Throughout this document, values are a machine-learned model's estimates of what the named functional would produce, not calculations or measurements. Some random noise has been added.

Checked the estimated r2SCAN relaxed work of separation for the AgMg(110)/α-MoB-type MoB(112) boundary decorated with H at 5.2 atoms per nm² (remark: not checked against measurements) and got 1.94 J/m2.
The estimated HSE06 number for the pair binding energy (energy of the isolated neutral defects minus that of the neutral pair) of the nearest-neighbour pair of Bi occupying one O site and an extra Ag atom between lattice sites in α-quartz SiO2 is about 3.4 eV.
For C at an interstitial site where VIr3 meets Ge(001) (remark: an idealized interface), the bulk-to-interface segregation energy at the estimated r2SCAN level of theory is -2.8 eV.
Estimated r2SCAN | an extra Al atom between lattice sites placed at the Lu (hcp)-on-Si(111) interface (remark: an idealized interface) | segregation energy (dopant energy at the best interface site minus that inside the semiconductor) | -2.58 eV
Property: energy of segregation (dopant at the optimal interface site minus dopant in the semiconductor); system: the K/Si(111) heterointerface hosting Ge on a host lattice site (remark: an idealized interface); estimated r2SCAN value: -0.25 eV.
The sequential binding energy (energy with which the preformed neutral cluster holds one further neutral interstitial) for an interstitial Fe atom held at a vacancy decorated with two P on adjacent substitutional sites in germanium, according to estimated HSE06, is about 3.8 eV.
As for an extra Li atom between lattice sites adjacent to Sr substituting for Ge in germanium, the association energy (energy released on pairing, with all species neutral) with estimated HSE06 comes out at 1.7 eV.
